| compound | space group | method | ΔE<sub>f</sub> [eV/atom] |
|---|---|---|---|
| triclinic Rb<sub>6</sub>Ga<sub>3</sub>Te<sub>4</sub>AsSe<sub>8</sub>N<sub>2</sub> | P1 | ML-HSEsol | -0.73 |
| rhombohedral NiRu<sub>2</sub>IrSi<sub>4</sub> | R-3m | ML-r2SCAN | -0.52 |
| tetragonal CaNbNi | I4/mmm | ML-r2SCAN | -0.03 |
| rhombohedral V<sub>2</sub>OsIrSnSb | R3m | ML-r²SCAN+rVV10 | -0.32 |
| trigonal ScBeAsS | P3m1 | ML-r²SCAN+rVV10 | -1.27 |
| monoclinic KCuMnTe<sub>3</sub> | P2<sub>1</sub>/m | ML-r²SCAN+rVV10 | -0.55 |
| monoclinic HfZr<sub>3</sub>CuSi<sub>3</sub> | C2/m | ML-optB86b-vdW | -0.82 |
| Ag3ScGeSe5 | R-3m | ML-r2SCAN | -0.54 |